ML estimates for possibly hypothetical materials.

* Be₄B/CdTe(110) Schottky junction: ML-r2SCAN interfacial energy σ 1.33 J/m^2
* lanthanum yttrium molybdenum oxide La₃₅YMo₆O₇₂ (P1, no. 1): ML-r2SCAN formation energy per atom -3.45 eV atom⁻¹
* magnesium oxide (MgO) (Fm-3m, no. 225), Sc_Mg: ML-HSE06 (remark: further charges may be stable) (+/0) level relative to the valence band maximum 6.16 eV
* barium molybdate (BaMoO₄) (P2/c, no. 13): ML-r2SCAN effective mass of a hole (m*h) 3.3 m_e
* hafnium silicate (HfSiO₄) (I4₁/amd, no. 141), Mn_Hf: ML-HSE06 (remark: further charges may be stable) (0/−) level relative to the valence band maximum 1.28 eV
* HfMgAl intermetallic (P-6m2, no. 187): ML-HSE06 estimated band-gap energy 0.00 eV
* calcium copper tin oxide Ca₁₂Cu₃SnO₁₇ (P4₂/m, no. 84), Vac_Ca, in the growth that favours it most: ML-r2SCAN with HSE06 band edges (remark: further charges may be stable) E_form (EF at midgap) 1.37 eV
* Yb₃Si₅/AlGaN₂(0001) Schottky junction: ML-r2SCAN interfacial energy σ 0.96 J/m^2